Estimated by a model fitted to DFT

* InGaZnO4 (space group P2/m), nearest-neighbour configuration of a single Sr atom replacing Ga and the Y_Zn substitutional defect, an ordered alloy: ML-predicted HSE06 (remark: shallow levels aren't counted) charge transition level (+2/+1) below the conduction band minimum 2.8 eV
* HfO2 (space group Pca21), Na on Hf's site next to a vacancy of O: ML-estimated HSE06 charge-conserving binding energy for Na_Hf(0) + v_O(+2) → Na_Hf–v_O(+2) 1.15 eV